Learned estimates of DFT results for real and hypothetical materials.

formula & symmetry & case & functional & remark & result \\
\hline
TiNb$_8$B$_{12}$ (001) & Immm, no. 71 & - & an ML model of the study of adsorption in HSE06+D4 (starting from r2SCAN's structures) & - & HSE06+D4 adsorption energy of hydrogen -1.16 eV \\
Pd7Cu4Sn & P-3m1 & - & ML-DFT (r2SCAN) & - & Drude plasma frequency 5.16 eV \\
a-SiO$_2$/a-HfO$_2$ heterostructure with a ternary oxide interlayer of 50 cation% Ce and 50 cation% P & - & - & ML-DFT (r2SCAN) & a learned potential made the glass; this method failed a lab check; the HfO2 is largely crystalline & threshold voltage shift -0.584 V \\
Ce$_2$CuIn$_5$ & Cmcm, no. 63 & - & ML-DFT (r2SCAN) & - & Drude plasma frequency 2.36 eV \\
ErAu$_2$ in contact with AlGaN$_2$(10$\bar{1}$0) & - & - & ML-r2SCAN with HSE06 band edges & this method failed a lab check; 4f levels left out & φ$_{Bn}$ 1.73 eV \\
Ga$_4$SnSe$_7$ & Pmn2$_1$, no. 31 & neutral selenium vacancy, Se-rich growth conditions & ML-DFT (r2SCAN) & - & E$_{form}$ 1.93 eV \\
CaGeSe$_2$ & Pmc2$_1$, no. 26 & temp. 300 K & ML-r2SCAN+rVV10 & - & lattice thermal conductivity κ$_{pure}$ of isotopically pure material 2.33 W m-1 K-1 \\
MgInGa$_3$AsCl$_3$O$_8$ & P$\bar{1}$, no. 2 & - & ML-r2SCAN+rVV10 & - & bulk modulus K 66 GPa \\
melt-quenched amorphous antimony-selenium-sulfur (38 at.% Sb, 54 at.% Se and 8 at.% S) & - & - & ML-DFT (r2SCAN) & a learned potential made the glass & static dielectric constant ε$_0$ 28.0 \\
InCl$_2$F & Pnna, no. 52 & - & ML-hybrid DFT (HSE06) & - & estimated energy band gap 4.40 eV \\
Ca$_4$PdO$_5$ & P4$_2$/m, no. 84 & - & ML-r2SCAN, quasi-harmonic to first order & - & r²SCAN orientation-averaged coefficient of linear thermal expansion at 300 K 12.0 ppm/°C \\
melt-quenched amorphous Hf$_{27.38}$Al$_{6.59}$Sr$_{0.69}$O$_{65.34}$ & - & - & ML-DFT (r2SCAN) & a learned potential made the glass & static dielectric constant ε$_0$ 17.2 \\